Machine-learning estimates, not calculations

alpha-quartz silica in No. 154, carbon interstitial paired with nitrogen incorporated on the oxygen sublattice | estimated HSE06 | binding energy (positive if they attract) (N_O(0) + C_i(0) → N_O–C_i(0)) 3.19 eV
zincblende silicon carbide, sulfur incorporated on the carbon sublattice paired with magnesium incorporated on the carbon sublattice | surrogate HSE06 | binding energy (positive if they attract) (Fermi level at the valence band's top) -1.05 eV
rhombohedral Al2O3 (aluminum oxide) in No. 167, Bi_i migration, corundum, 1- charge state | surrogate HSE06 | migration barrier 1.28 eV
rhombohedral LaAlO3 (LAO) in No. 167, Ge_i migration, rhombohedral, 4+ charge state | estimated r2SCAN | migration barrier 1.74 eV